Neural-network predictions.

Crystal; Symmetry; System; Theory; Migration energy barrier [eV]
CaAg2S2; I41/amd; S diffusing interstitially, path: the easiest; ML-HSE06 on a learned potential's paths; 0.56
CaY2Zn; P4mm; Zn migration by the interstitial mechanism, path: the easiest; ML-r²SCAN on a learned potential's paths; 0.38